{"formula": "ZrH–4H-SiC(0001) interface", "xc": "ML-r²SCAN", "specific interfacial energy [J/m²]": 1.19}
{"formula": "Ge2Sb2Te5(0001) deposited on HfSe2(0001)", "xc": "ML-r2SCAN+rVV10 with HSE06 band edges", "Ev(Ge2Sb2Te5) - Ev(HfSe2) [eV]": 0.80}
{"formula": "BaMo2O4(SbO4)2", "sg": "P21/c", "xc": "ML-r²SCAN", "bulk elastic modulus [GPa]": 62}
{"formula": "ordered Sr0.5Ca0.5TiO3", "sg": "R-3c", "xc": "ML-r²SCAN", "predicted bandgap energy [eV]": 2.51}
{"formula": "Ba4AgAuO6", "sg": "Cmcm", "case": "Ba-site K (KBa)", "xc": "ML-r2SCAN with HSE06 band edges", "remark": "further charges may be stable", "(0/1-) charge transition level above the VBM [eV]": 0.31}
{"formula": "Ga2AlAs3", "sg": "C2221", "case": "interstitial Ac", "xc": "an ML model of the study of a defect (r2SCAN+rVV10, against HSE06's band edges)", "remark": "further charges may be stable", "E_form (mid-gap Fermi level, growth conditions favoring the defect) [eV]": 4.81}
{"formula": "crystalline Ru3Pd on amorphous HfO2", "xc": "ML-r²SCAN", "remark": "a learned potential made the glass; this method failed a lab check", "effective metal work function [eV]": 4.69}
{"formula": "wolfram", "sg": "Im-3m", "case": "dilute solid solution of tellurium", "xc": "ML-r²SCAN", "ΔH_sol (elemental solute reference) [eV]": 3.34}